| Formula | Space group | Case | Theory | Remark | Result |
|---|---|---|---|---|---|
| MoMn3Eu2C22 | #160 | - | ML-r2SCAN meta-GGA | - | bulk modulus 115 GPa |
| Cd3CoTe4(102) surface | #121 | from the bulk band edges | ML-HSE06 hybrid DFT | - | ionization energy 5.7 eV |
| MgCo4SnIr3 | Fm-3m | (331) surface | ML-r2SCAN meta-GGA | - | work function 4.4 eV |
| gallium antimonide/In0.125Al0.875As0.1875Sb0.8125, (001) orientation, at the in-plane lattice constant of InP | - | - | ML-HSE06 + spin-orbit coupling | this method failed a lab check | electron barrier from the first layer into the second -0.1 eV |
| Sc3RuC4 on diamond(111) | - | - | ML-r2SCAN with HSE06 band edges | this method failed a lab check | electron barrier 4.3 eV |
| CsSrP | P4/nmm | - | ML-HSE06+D3 | - | predicted band gap 2.0 eV |
| glassy Ta0.76Ge0.16Ba0.08O2.3 | - | - | ML-r2SCAN+rVV10 | a learned potential made the glass | density 6.9 g/cm³ |
| β-Al0.5In0.5GaO3/β-(Al0.375Ga0.625)2O3, (−201) orientation, at the in-plane lattice constant of β-Al0.5In0.5GaO3 | - | - | an ML model of a dielectric-dependent hybrid + spin-orbit coupling | this method failed a lab check | hole barrier from the first layer into the second 0.4 eV |
| lead selenide (100) (Fm-3m) covered by palladium (110) (Fm-3m) | - | - | ML-r2SCAN+rVV10 | this method failed a lab check | work of separation 2.1 J/m² |
| P63/mmc Sr(0001) on P3121 IrGe4(0001) | - | - | ML-r2SCAN+rVV10 | this method failed a lab check | work of separation 2.2 J/m² |
| NbAlO4 | #60 | Zr_Al center | an ML model of the study of a defect (r2SCAN, against HSE06's band edges) | further charges may be stable | defect's formation energy in mid-gap, under the growth that favours it -0.4 eV |
| GeSi2Te6(11-1) surface | #15 | from the bulk band edges | ML-HSE06 hybrid DFT | - | ionization energy 5.3 eV |
| TiTl2O3(011) surface | #11 | - | ML-r2SCAN meta-GGA | - | surface energy 0.2 J/m2 |
| SrBa2F6 | #71 | one barium and one fluorine atom with their lattice sites swapped, charge: 0 | ML-r2SCAN meta-GGA | - | energy to exchange two nearby atoms 6.8 eV |
| glassy gallium lanthanum oxynitride (La/(Ga+La) = 0.45, N/(N+O) = 0.5) | - | - | ML-r2SCAN with HSE06's shift | a learned potential made the glass; this method failed a lab check | predicted Tauc gap 2.9 eV |
| VNb2AlO8 | #18 | - | ML-HSE06 hybrid DFT | - | predicted band gap 2.4 eV |